Properties predicted by machine learning (not calculations)

CrAuSr [#62] | ML-r²SCAN+rVV10 | cohesive energy Ec including the spin-orbit interaction 3.52 eV per atom
Rh2AuSn4 [R-3m] | ML-DFT (r2SCAN) | cohesive energy Ec including the spin-orbit interaction 4.11 eV per atom
CsCaIrH6 [F-43m] | ML-DFT (r2SCAN) | cohesive energy Ec including the spin-orbit interaction 3.15 eV per atom
Ca5Ga2Si [I4/mcm] | ML-DFT (r2SCAN) | cohesive energy Ec including the spin-orbit interaction 3.03 eV per atom
PdSe3 [C2/m] | ML-r²SCAN+rVV10 | cohesive energy Ec including the spin-orbit interaction 3.22 eV per atom
Na₄K₂PI₃ [#164] | ML-DFT (r2SCAN) | cohesive energy Ec including the spin-orbit interaction 2.40 eV per atom
Sn₂Mg₉Ba [#123] | ML-DFT (r2SCAN) | cohesive energy Ec including the spin-orbit interaction 2.10 eV per atom
AlIn₄Ga₄ [#139] | ML-DFT (r2SCAN) | cohesive energy Ec including the spin-orbit interaction 2.48 eV per atom
Tl₂IrO₆H₆ [#2] | ML-r²SCAN+rVV10 | cohesive energy Ec including the spin-orbit interaction 3.63 eV per atom
GaIr₂Sr₂ [#15] | ML-DFT (r2SCAN) | cohesive energy Ec including the spin-orbit interaction 4.32 eV per atom
Ga₄Ca₄Sr₃ [#71] | ML-DFT (r2SCAN) | cohesive energy Ec including the spin-orbit interaction 2.58 eV per atom
PbZrSi2O7 [C2] | ML-DFT (r2SCAN) | cohesive energy Ec including the spin-orbit interaction 6.23 eV per atom
InAg₆Mg₅ [#71] | ML-DFT (r2SCAN) | cohesive energy Ec including the spin-orbit interaction 2.58 eV per atom
AgIr₂Rh₆ [#12] | ML-DFT (r2SCAN) | cohesive energy Ec including the spin-orbit interaction 5.17 eV per atom
GaAu₃Ca₂ [#8] | ML-DFT (r2SCAN) | cohesive energy Ec including the spin-orbit interaction 3.72 eV per atom
La3Mg3In4Ga2Ni6 [P-3m1] | ML-DFT (r2SCAN) | cohesive energy Ec including the spin-orbit interaction 3.64 eV per atom
antiperovskite TlSc₃C | ML-DFT (r2SCAN) | cohesive energy Ec including the spin-orbit interaction 5.03 eV per atom
Pt2In2Sn [P4/mbm] | ML-DFT (r2SCAN) | cohesive energy Ec including the spin-orbit interaction 3.97 eV per atom
InHf₃Sb [#189] | ML-DFT (r2SCAN) | cohesive energy Ec including the spin-orbit interaction 4.90 eV per atom
Pd₁₂Sc₃Te [#146] | ML-DFT (r2SCAN) | cohesive energy Ec including the spin-orbit interaction 4.66 eV per atom
Zr₂La₁₂Ge₉Sb₂ [#160] | ML-r²SCAN+rVV10 | cohesive energy Ec including the spin-orbit interaction 5.14 eV per atom
Ir₅Bi₂Ga₃Al₂Ti₄ [#65] | ML-DFT (r2SCAN) | cohesive energy Ec including the spin-orbit interaction 5.04 eV per atom
Rb2TeI6 [Fm-3m] | ML-r²SCAN+rVV10 | cohesive energy Ec including the spin-orbit interaction 2.10 eV per atom
Sn₂CuAg₃Ra₂S₈ [#1] | ML-r²SCAN+rVV10 | cohesive energy Ec including the spin-orbit interaction 3.87 eV per atom
ordered Ga₀.₅Al₀.₅Au [#194] | ML-DFT (r2SCAN) | cohesive energy Ec including the spin-orbit interaction 3.69 eV per atom
Au₄PtCu₁₀Mg₁₆ [#8] | ML-DFT (r2SCAN) | cohesive energy Ec including the spin-orbit interaction 3.02 eV per atom
Zr8CuRu2 [C2/m] | ML-DFT (r2SCAN) | cohesive energy Ec including the spin-orbit interaction 5.77 eV per atom
PbOF₂ [#12] | ML-r²SCAN+rVV10 | cohesive energy Ec including the spin-orbit interaction 3.45 eV per atom
SnAu₆AgBa₂ [#12] | ML-DFT (r2SCAN) | cohesive energy Ec including the spin-orbit interaction 3.61 eV per atom
InRh₅Ti₂ [#55] | ML-DFT (r2SCAN) | cohesive energy Ec including the spin-orbit interaction 5.49 eV per atom
AuNiRhFe [#47] | ML-DFT (r2SCAN) | cohesive energy Ec including the spin-orbit interaction 4.57 eV per atom
Ni₂₂Ge₇S₄ [#139] | ML-r²SCAN+rVV10 | cohesive energy Ec including the spin-orbit interaction 4.70 eV per atom